| Compound | Space group | System | Theory | Remark | Result |
|---|---|---|---|---|---|
| NiCoRuO4 | P4_122, no. 91 | at 300 K | ML-r2SCAN+U | - | isotopically pure lattice thermal conductivity 16.2 W/(m K) |
| film of Sc(0001) on Hf-ended SrHfO3(010) | - | - | ML-r2SCAN+rVV10 with HSE06 band edges | - | electron barrier 1.13 eV |
| Cd(0001) on LaInO3(100) (orthorhombic perovskite structure) | - | - | ML-r2SCAN+rVV10 | this method failed a lab check | work of separation 0.80 J/m² |
| LaAlxLu1−xO3 (x = 0.5)/SrxPb1−xTiO3 (x = 0.5) heterostructure, strained to PbZr0.5Hf0.5O3 (001) | - | - | an ML model of a dielectric-dependent hybrid with spin–orbit coupling | this method failed a lab check | electron barrier from the first layer into the second -3.09 eV |
| Al0.625Ga0.375As0.4375Sb0.5625/Al0.6875Ga0.3125As0.4375Sb0.5625 heterostructure, strained to InP (001) | - | - | ML-HSE06 with spin–orbit coupling | this method failed a lab check | electron barrier from the first layer into the second -0.02 eV |
| Li5BiTe | P6_3/mmc, no. 194 | neutral vacant Te site, Te-rich | ML-DFT (r2SCAN) | - | defect formation energy 4.19 eV |
| ZnGeS3 | P2_1/c, no. 14 | - | ML-r2SCAN+rVV10 | - | hole mass 1.48 m_e |
| Pt7GeO12 | R3, no. 146 | - | ML-r2SCAN+U | - | predicted band gap 0.18 eV |
| P4/nmm BiOBr(001) on R-3m CdCN2(01-12) | - | - | ML-r2SCAN+rVV10 with HSE06 band edges | - | valence offset (film less substrate) -2.27 eV |
| Cd in Pd at 850 K | - | - | ML-DFT (r2SCAN) | - | free energy of segregation to grain boundaries -0.13 eV |
| Cmcm Zr3AlN(001) on C2/m In2Si2O7(110) | - | - | ML-r2SCAN+rVV10 with HSE06 band edges | this method failed a lab check | electron barrier 0.21 eV |
| single-layer h-BN on a Sc(0001) electrode | - | - | ML-r2SCAN+rVV10 | - | unrelaxed work of separation 1.52 J/m² |
| Y5Ge3N | I4/mcm, no. 140 | - | ML-r2SCAN+rVV10 | - | bulk modulus 80 GPa |
| AsSbTe3 | R-3, no. 148 | As and Sb on each other's sites, charge: 0 | ML-r2SCAN+rVV10 | - | energy to exchange two nearby atoms 0.01 eV |
| Ba4GeSb4 | P42/nmc | - | ML-r2SCAN+rVV10 | without LO-TO splitting | top optical phonon 194 cm⁻¹ |
| Ta2C | Pbcn, no. 60 | - | ML-DFT (r2SCAN) | - | resistivity at 300 K 30.9 μΩ cm |